crystal & symmetry & system & theory & remark & result \\
\hline
Al4C3 (aluminum carbide) & I-43d, cubic & Ir-for-Al substitution, in the growth that favours it most & ML-r²SCAN with HSE06 band edges & further charges may be stable & formation energy (E_F = E_g/2) 3.9 eV \\
Cu1 S1 Te1 Y1 & P21/c, monoclinic & Fe-for-Cu substitution, in the growth that favours it most & ML-r²SCAN with HSE06 band edges & further charges may be stable & formation energy (E_F = E_g/2) 0.7 eV \\
Ag2 In2 S3 Se1 & P-62m, hexagonal & Ag on the S site, in the growth that favours it most & ML-r²SCAN+rVV10 with HSE06 band edges & further charges may be stable & formation energy (E_F = E_g/2) 1.0 eV \\
LuNbO4 (lutetium niobium oxide) & P2/c, monoclinic & N-for-O substitution, in the growth that favours it most & ML-r²SCAN with HSE06 band edges & further charges may be stable & formation energy (E_F = E_g/2) 1.8 eV \\
Ca3B2S6 & C2/c & Ru on B's site, in the growth that favours it most & ML-r²SCAN with HSE06 band edges & further charges may be stable & formation energy (E_F = E_g/2) 1.9 eV \\
SrGa2Te4 (strontium gallium telluride) & Fddd, orthorhombic & H in an interstitial position & an ML model of the study of a defect (r²SCAN+rVV10, against HSE06's band edges) & further charges may be stable & defect formation energy E_f (E_F at midgap, most favorable chemical potentials) 1.8 eV \\
Ge6Te3SeS4 & P31m & Sb on Te's site, in the growth that favours it most & ML-r²SCAN+rVV10 with HSE06 band edges & further charges may be stable & formation energy (E_F = E_g/2) 0.6 eV \\
Al4SiO8 & C2/m & C on Si's site, in the growth that favours it most & ML-r²SCAN with HSE06 band edges & further charges may be stable & formation energy (E_F = E_g/2) 4.2 eV \\
Cl1 O1 Rh1 & P4/nmm, tetragonal & vacant Rh site, in the growth that favours it most & ML-r²SCAN+rVV10 with HSE06 band edges & further charges may be stable & formation energy (E_F = E_g/2) 3.1 eV \\
Ba2Sn3O8 (barium tin oxide) & C2/m, monoclinic & Al-for-Sn substitution, in the growth that favours it most & ML-r²SCAN with HSE06 band edges & further charges may be stable & formation energy (E_F = E_g/2) 1.5 eV \\
Cd1 Ga25 P25 S1 & R3, rhombohedral & vacant S site, in the growth that favours it most & ML-r²SCAN with HSE06 band edges & further charges may be stable & formation energy (E_F = E_g/2) 1.6 eV \\
Li2TaNbO6 (lithium tantalum niobium oxide) & R3, rhombohedral & vanadium-for-Nb substitution, in the growth that favours it most & ML-r²SCAN with HSE06 band edges & further charges may be stable & formation energy (E_F = E_g/2) 0.4 eV \\
As6 O24 Sr1 Zr4 & R-3, rhombohedral & La-for-Sr substitution, in the growth that favours it most & ML-r²SCAN with HSE06 band edges & further charges may be stable & formation energy (E_F = E_g/2) 0.8 eV \\
Cd4ZnS5 (cadmium zinc sulfide) & R3m, rhombohedral & H in an interstitial position, in the growth that favours it most & ML-r²SCAN with HSE06 band edges & further charges may be stable & formation energy (E_F = E_g/2) 1.2 eV \\
N8 Si5 Sr2 & Pmn21, orthorhombic & Al-for-Si substitution & an ML model of the study of a defect (r²SCAN, against HSE06's band edges) & further charges may be stable & defect formation energy E_f (E_F at midgap, most favorable chemical potentials) 0.3 eV \\
stibiocolumbite (NbSbO4) & - & N-for-O substitution & an ML model of the study of a defect (r²SCAN, against HSE06's band edges) & further charges may be stable & defect formation energy E_f (E_F at midgap, most favorable chemical potentials) 2.2 eV \\